Estimated by a model fitted to DFT

3C-SiC, one Ni atom in an interstitial position adjacent to B at a site normally held by C | ML-predicted HSE06 (remark: shallow levels aren't counted) | +1/0 level relative to the VBM: 0.97 eV
α-Al2O3 (space group R-3c), nickel substituting for aluminum beside a C_O substitution | ML-predicted HSE06 | fixed-charge binding energy (q = +1): 3.02 eV
monoclinic ZrO2, W_Zr substitutional defect in the first coordination shell of one Mg atom in place of a host Zr atom | estimated HSE06 (remark: shallow levels aren't counted) | transition level above valence band (0/-1): 3.4 eV
CuAu-I ordered InGaAs2 (space group P-4m2), K at an interstitial site next to Sb occupying one In site, an ordered alloy | ML-estimated HSE06 | binding energy (positive if they attract) (between neutral defects): -0.28 eV
zinc-blende GaSb, complex of substitutional cadmium on the gallium sublattice and a Cl_i interstitial | ML-estimated HSE06 (remark: shallow levels aren't counted) | transition level above valence band (0/-2): 0.61 eV
β-Ga2O3 (space group C2/m), molybdenum substituting for gallium beside a Mn_Ga substitution | estimated HSE06 | association energy for Mn_Ga(0) + Mo_Ga(+2) → Mn_Ga–Mo_Ga(+2): 0.16 eV
antiferrodistortive SrTiO3, nearest-neighbor pair of a Zr atom occupying a Sr site and Sn at a Ti site | estimated HSE06 | binding energy (positive if they attract) (Fermi level at mid-gap): -0.03 eV
bixbyite In2O3, interstitial Cu as a nearest neighbour of one Ni atom in an interstitial position | surrogate HSE06 | fixed-charge binding energy for Cu_i(+1) + Ni_i(+1) → Cu_i–Ni_i(+2): -0.12 eV
TaC, Cr_Ta bound to a nearest-neighbour Ta vacancy, rock-salt | ML-r2SCAN | energy barrier for diffusion (excluding formation): 4.56 eV
hafnon, HfSiO4, complex of the V_Si defect and a single Mn interstitial at nearest-neighbour separation | surrogate HSE06 (remark: shallow levels aren't counted) | transition level above valence band (-3/-4): 6.85 eV
MgO (space group Fm-3m), extra Fe atom between lattice sites and Sc substituting for Mg on neighbouring sites | estimated HSE06 | binding energy (positive if they attract) (Sc_Mg(+1) + Fe_i(+1) → Sc_Mg–Fe_i(+2)): -0.44 eV
Hf0.5Zr0.5O2 in hafnia's polar orthorhombic form, with Hf and Zr in alternate (001) planes, Ag_Hf-Ti_Zr complex | surrogate HSE06 | fixed-charge binding energy for Ag_Hf(-1) + Ti_Zr(0) → Ag_Hf–Ti_Zr(-1): 0.37 eV
rutile (TiO2), Cl_O-Nb_Ti complex | ML-HSE06 (remark: shallow levels aren't counted) | location of ε(+2/+1) above the valence band edge: 3.08 eV
WS2 (space group P63/mmc), interstitial Be diffusion, bulk 2H, charge +2 | ML-predicted HSE06 | long-range migration barrier: 0.64 eV
diamond, In_C-Cr_i complex | ML-HSE06 (remark: shallow levels aren't counted) | location of ε(0/-1) above the valence band edge: 4.78 eV
rhombohedral LaAlO3 (space group R-3c), substitutional Na on the La sublattice paired with an extra, interstitial H atom | ML-predicted HSE06 | binding energy (Fermi level at the conduction band's bottom): -0.21 eV
rutile GeO2, nearest-neighbour configuration of a single Sb atom replacing Ge and the Te-on-O substitution | ML-estimated HSE06 (remark: shallow levels aren't counted) | +3/+2 level relative to the VBM: 0.82 eV
α-quartz SiO2 (space group P3221), N at an interstitial site next to the Ge-on-Si substitution | surrogate HSE06 (remark: shallow levels aren't counted) | ε(+1/0) above the valence band maximum: 2.61 eV
rutile SnO2, interstitial Fe atom [+2] | estimated r2SCAN | diffusion barrier: 0.64 eV
wurtzite GaN, Cd on Ga's site next to Hf on Ga's site | ML-estimated HSE06 (remark: shallow levels aren't counted) | (+1/0) level measured from the valence band maximum: 0.07 eV
zinc-blende AlAs, Sr on Al's site next to a vacancy of As | ML-HSE06 | binding energy (positive if they attract) (Sr_Al(+1) + v_As(+1) → Sr_Al–v_As(+2)): 2.29 eV
diamond cubic Si, Co_i-Cr_i pair | surrogate HSE06 (remark: shallow levels aren't counted) | transition level above valence band (+2/+1): 0.43 eV
zinc-blende ZnSe (space group F-43m), nearest-neighbour pair of B at a site normally held by Zn and a vacancy left by a missing Se atom | estimated HSE06 (remark: shallow levels aren't counted) | +1/-1 level below the conduction band minimum: 0.4 eV
hexagonal La2O3, Sb occupying one La site and Sb occupying one La site side by side | ML-HSE06 (remark: shallow levels aren't counted) | distance of the +2/0 level below the conduction band: 2.34 eV
bixbyite Y2O3, interstitial Hf, q = +4 | estimated HSE06 | migration enthalpy: 2.06 eV
bixbyite Sc2O3, Al at a site normally held by Sc next to Sn occupying one Sc site | surrogate HSE06 | binding energy of the pair in charge state +1: 0.11 eV
monoclinic HfO2 (space group P21/c), W at a site normally held by Hf as a nearest neighbour of the C-on-O substitution | ML-estimated HSE06 | binding energy (positive if they attract) (C_O(+4) + W_Hf(+2) → C_O–W_Hf(+6)): -0.85 eV
wurtzite AlN (space group P63mc), Se-on-N substitution in the first coordination shell of Be substituting for Al | ML-estimated HSE06 | complex binding energy with E_F at mid-gap: 1.51 eV
rock-salt ZrN, B_i | ML-estimated r2SCAN | migration barrier: 1.68 eV
hexagonal trisilicon tetranitride (Si3N4) (space group P6_3/m), interstitial vanadium diffusion, β-phase, q = 0 | estimated HSE | migration barrier: 0.76 eV
ZnO (space group P63mc), Cr migration by the interstitial mechanism, wurtzite, charge +2 | ML-r2SCAN | rate-limiting migration barrier: 0.92 eV
2H-WSe2, Al on W's site next to Li on W's site | ML-HSE06 | binding energy (positive if they attract) (Al_W(-2) + Li_W(-1) → Al_W–Li_W(-3)): 0.33 eV